Approximate values from a learned model for known or invented materials

When I4/mmm MoSi2(001) on P42/n Ag4SiO4(101) is calculated with ML-r²SCAN+rVV10 with HSE06 band edges (remark: this method failed a lab check), the electron barrier is 0.4 eV.
We ran ML-r²SCAN+rVV10 with HSE06 band edges on the MoP (10-10)/AlInN<sub>2</sub> (100) [wurtzite (11-20)] interface (remark: this method failed a lab check) and found that its electron barrier is 0.2 eV.
We ran ML-r²SCAN+rVV10 with HSE06 band edges on the Ti<sub>2</sub>O (10-10)/KLaO<sub>2</sub> (10-14) interface (remark: this method failed a lab check) and found that its electron barrier is 0.7 eV.
When the CuAl<sub>2</sub> (101)/Bi<sub>12</sub>SiO<sub>20</sub> (110) interface, coincidence cell 2 is calculated with ML-r²SCAN+rVV10 with HSE06 band edges (remark: this method failed a lab check), the electron barrier is 0.9 eV.
We ran ML-r²SCAN+rVV10 with HSE06 band edges on the CuS<sub>2</sub> (100)/Na<sub>2</sub>S (111) interface (remark: this method failed a lab check) and found that its electron barrier is 3.1 eV.
When the Ti<sub>2</sub>AlC (0001)/SrTa<sub>2</sub>O<sub>6</sub> (001) interface is calculated with ML-r²SCAN+rVV10 with HSE06 band edges (remark: this method failed a lab check), the electron barrier is 0.4 eV.
We ran ML-r²SCAN+rVV10 with HSE06 band edges on the Au (111)/trigonal La<sub>2</sub>O<sub>3</sub> (0001) interface (remark: this method failed a lab check) and found that its electron barrier is 3.1 eV.
We ran ML-r²SCAN+rVV10 with HSE06 band edges on the LaCu<sub>2</sub> (10-11)/MgO (100) interface (remark: this method failed a lab check) and found that its electron barrier is 2.5 eV.
We ran ML-r²SCAN+rVV10 with HSE06 band edges on Im-3m Cr(100) on P42/mnm Bi2MgO6(100) (remark: this method failed a lab check) and found that its electron barrier is -1.0 eV.
When the PtIn<sub>2</sub> (111)/NiO (100) interface is calculated with ML-r²SCAN+rVV10 with HSE06 band edges (remark: this method failed a lab check), the electron barrier is 2.5 eV.
When the Ni<sub>3</sub>Ge (110)/Mg<sub>3</sub>Nb<sub>6</sub>O<sub>11</sub> (11-20) interface is calculated with ML-r²SCAN+rVV10 with HSE06 band edges (remark: this method failed a lab check), the electron barrier is 0.7 eV.
When the Zr<sub>5</sub>Si<sub>3</sub> (10-10)/HfSiO<sub>4</sub> (101) interface is calculated with ML-r²SCAN+rVV10 with HSE06 band edges (remark: this method failed a lab check), the electron barrier is 2.2 eV.